Machine-learning estimates, not calculations

{"formula": "P63/mmc Cr2AlC(0001) on P41212 SiO2(001)", "xc": "ML-predicted r²SCAN+rVV10", "remark": "this method failed a lab check: work of separation", "ideal work of separation [J/m2]": 2.51}
{"formula": "Pm-3n W(110) on Pm-3m PrMg(111)", "xc": "ML-predicted r²SCAN+rVV10", "ideal work of separation [J/m2]": 3.38}